{"formula": "orthorhombic perovskite BaTiO3", "case": "calcium at an interstitial site (Ca_i)", "xc": "an ML model of the study of a defect (r2SCAN, against HSE06's band edges, with one trapped carrier's self-interaction removed)", "remark": "further charges may be stable", "defect formation enthalpy at mid-gap EF under the growth conditions most favourable to the defect [eV]": 2.59}
{"formula": "CuW3O8", "sg": "P21/c", "case": "oxygen interstitial (O_i), at the allowed chemical potentials that minimize its formation energy", "xc": "ML-r2SCAN with HSE06 band edges", "remark": "further charges may be stable", "formation energy (EF = Eg/2) [eV]": 1.98}
{"formula": "monoclinic Sr2ZnWO6", "case": "lanthanum replacing strontium (La_Sr), at the allowed chemical potentials that minimize its formation energy", "xc": "ML-r2SCAN with HSE06 band edges", "remark": "further charges may be stable", "formation energy (EF = Eg/2) [eV]": -0.95}
{"formula": "Y2ZnS4", "sg": "Pnma", "case": "nitrogen replacing sulfur (N_S), at the allowed chemical potentials that minimize its formation energy", "xc": "ML-r2SCAN with HSE06 band edges", "remark": "further charges may be stable", "formation energy (EF = Eg/2) [eV]": 1.46}
{"formula": "α-CuAlCl4", "case": "manganese replacing copper (Mn_Cu), at the allowed chemical potentials that minimize its formation energy", "xc": "ML-r2SCAN with HSE06 band edges", "remark": "further charges may be stable", "formation energy (EF = Eg/2) [eV]": 1.54}
{"formula": "SnO2", "sg": "Pbcn", "case": "hafnium replacing tin (Hf_Sn), at the allowed chemical potentials that minimize its formation energy", "xc": "ML-r2SCAN with HSE06 band edges", "remark": "further charges may be stable", "formation energy (EF = Eg/2) [eV]": -0.04}
{"formula": "Ba2MgB2S6", "sg": "C2/m", "case": "iodine replacing sulfur (I_S), at the allowed chemical potentials that minimize its formation energy", "xc": "ML-r2SCAN with HSE06 band edges", "remark": "further charges may be stable", "formation energy (EF = Eg/2) [eV]": 2.11}
{"formula": "BaOF", "sg": "Cmce", "case": "oxygen vacancy (V_O), at the allowed chemical potentials that minimize its formation energy", "xc": "ML-r2SCAN with HSE06 band edges", "remark": "further charges may be stable", "formation energy (EF = Eg/2) [eV]": 0.35}
{"formula": "La3Cu3Bi4", "sg": "I-43d", "case": "hydrogen at an interstitial site (H_i)", "xc": "an ML model of the study of a defect (r2SCAN+rVV10, against HSE06's band edges)", "remark": "further charges may be stable", "defect formation enthalpy at mid-gap EF under the growth conditions most favourable to the defect [eV]": 1.35}
{"formula": "GeSiSe3", "sg": "C2/m", "case": "nitrogen replacing selenium (N_Se), at the allowed chemical potentials that minimize its formation energy", "xc": "ML-r2SCAN+rVV10 with HSE06 band edges", "remark": "further charges may be stable", "formation energy (EF = Eg/2) [eV]": 1.93}
{"formula": "ZnSiAsP", "sg": "I212121", "case": "tin replacing arsenic (Sn_As), at the allowed chemical potentials that minimize its formation energy", "xc": "ML-r2SCAN with HSE06 band edges", "remark": "further charges may be stable", "formation energy (EF = Eg/2) [eV]": 1.34}
{"formula": "Mg3FeP3", "sg": "Cmce", "case": "interstitial Mg, in the growth that favours it most", "xc": "ML-r2SCAN+rVV10 with HSE06 band edges", "remark": "further charges may be stable", "formation energy (EF = Eg/2) [eV]": 1.40}
{"formula": "HgZnS2", "sg": "Pmn21", "case": "N on S's site, in the growth that favours it most", "xc": "ML-r2SCAN with HSE06 band edges", "remark": "further charges may be stable", "formation energy (EF = Eg/2) [eV]": 3.54}
{"formula": "Ag2CdSnSe2S2", "sg": "C2", "case": "zinc replacing tin (Zn_Sn)", "xc": "an ML model of the study of a defect (r2SCAN+rVV10, against HSE06's band edges)", "remark": "further charges may be stable", "defect formation enthalpy at mid-gap EF under the growth conditions most favourable to the defect [eV]": 1.74}
{"formula": "LuBi3O6", "sg": "R-3", "case": "interstitial Ni", "xc": "an ML model of the study of a defect (r2SCAN, against HSE06's band edges)", "remark": "further charges may be stable", "defect formation enthalpy at mid-gap EF under the growth conditions most favourable to the defect [eV]": 1.29}
{"formula": "LuNbO4", "sg": "R3", "case": "gallium replacing lutetium (Ga_Lu)", "xc": "an ML model of the study of a defect (r2SCAN, against HSE06's band edges)", "remark": "further charges may be stable", "defect formation enthalpy at mid-gap EF under the growth conditions most favourable to the defect [eV]": 1.13}
{"formula": "Cs2Se3", "sg": "Cmc21", "case": "cesium vacancy (V_Cs), at the allowed chemical potentials that minimize its formation energy", "xc": "ML-r2SCAN+rVV10 with HSE06 band edges", "remark": "further charges may be stable", "formation energy (EF = Eg/2) [eV]": 0.83}
{"formula": "Ba2P2S6", "sg": "P21/c", "case": "chlorine replacing sulfur (Cl_S), at the allowed chemical potentials that minimize its formation energy", "xc": "ML-r2SCAN+rVV10 with HSE06 band edges", "remark": "further charges may be stable", "formation energy (EF = Eg/2) [eV]": 1.41}
{"formula": "ordered Hg0.25Mg0.75Te", "sg": "P-43m", "case": "mercury-on-magnesium antisite defect (Hg_Mg), at the allowed chemical potentials that minimize its formation energy", "xc": "ML-r2SCAN+rVV10 with HSE06 band edges", "remark": "further charges may be stable", "formation energy (EF = Eg/2) [eV]": 0.03}
{"formula": "Sr14V6Ni11O36", "sg": "Cm", "case": "selenium at an interstitial site (Se_i)", "xc": "an ML model of the study of a defect (r2SCAN, against HSE06's band edges)", "remark": "further charges may be stable", "defect formation enthalpy at mid-gap EF under the growth conditions most favourable to the defect [eV]": 3.98}
{"formula": "Cu2ZnSnTeSe3", "sg": "Cm", "case": "tellurium vacancy (V_Te), at the allowed chemical potentials that minimize its formation energy", "xc": "ML-r2SCAN+rVV10 with HSE06 band edges", "remark": "further charges may be stable", "formation energy (EF = Eg/2) [eV]": 1.37}
{"formula": "In2SnTe", "sg": "I-42d", "case": "vanadium replacing indium", "xc": "an ML model of the study of a defect (r2SCAN+rVV10, against HSE06's band edges)", "remark": "further charges may be stable", "defect formation enthalpy at mid-gap EF under the growth conditions most favourable to the defect [eV]": 1.74}
{"formula": "YBiSe3", "sg": "P21/m", "case": "Pb on Bi's site, in the growth that favours it most", "xc": "ML-r2SCAN+rVV10 with HSE06 band edges", "remark": "further charges may be stable", "formation energy (EF = Eg/2) [eV]": 0.14}
{"formula": "Ge", "sg": "P63/mmc", "case": "Zr on Ge's site, in the growth that favours it most", "xc": "ML-r2SCAN with HSE06 band edges", "remark": "further charges may be stable", "formation energy (EF = Eg/2) [eV]": 2.82}
{"formula": "Lu3Y13O24", "sg": "P1", "case": "lutetium interstitial (Lu_i), at the allowed chemical potentials that minimize its formation energy", "xc": "ML-r2SCAN with HSE06 band edges", "remark": "further charges may be stable", "formation energy (EF = Eg/2) [eV]": -0.47}
{"formula": "HfNBr", "sg": "R-3m", "case": "selenium replacing bromine (Se_Br)", "xc": "an ML model of the study of a defect (r2SCAN+rVV10, against HSE06's band edges, with one trapped carrier's self-interaction removed)", "remark": "further charges may be stable", "defect formation enthalpy at mid-gap EF under the growth conditions most favourable to the defect [eV]": 0.78}
{"formula": "LuTe2", "sg": "C2/m", "case": "technetium replacing lutetium (Tc_Lu)", "xc": "an ML model of the study of a defect (r2SCAN, against HSE06's band edges, with one trapped carrier's self-interaction removed)", "remark": "further charges may be stable", "defect formation enthalpy at mid-gap EF under the growth conditions most favourable to the defect [eV]": 1.32}
{"formula": "MoSeS", "sg": "P63mc", "case": "sulfur interstitial (S_i), at the allowed chemical potentials that minimize its formation energy", "xc": "ML-r2SCAN+rVV10 with HSE06 band edges", "remark": "further charges may be stable", "formation energy (EF = Eg/2) [eV]": 3.40}
{"formula": "BeS", "sg": "F-43m", "case": "lithium replacing beryllium (Li_Be), at the allowed chemical potentials that minimize its formation energy", "xc": "ML-r2SCAN with HSE06 band edges", "remark": "further charges may be stable", "formation energy (EF = Eg/2) [eV]": 0.26}
{"formula": "SrHf2O5", "sg": "C2/m", "case": "lithium replacing strontium (Li_Sr), at the allowed chemical potentials that minimize its formation energy", "xc": "ML-r2SCAN with HSE06 band edges", "remark": "further charges may be stable", "formation energy (EF = Eg/2) [eV]": 0.23}
{"formula": "MgIn4As4S", "sg": "R3m", "case": "chromium replacing indium (Cr_In)", "xc": "an ML model of the study of a defect (r2SCAN+rVV10, against HSE06's band edges)", "remark": "further charges may be stable", "defect formation enthalpy at mid-gap EF under the growth conditions most favourable to the defect [eV]": 1.45}
{"formula": "LuY3O6", "sg": "C2", "case": "zirconium replacing yttrium (Zr_Y), at the allowed chemical potentials that minimize its formation energy", "xc": "ML-r2SCAN with HSE06 band edges", "remark": "further charges may be stable", "formation energy (EF = Eg/2) [eV]": -1.37}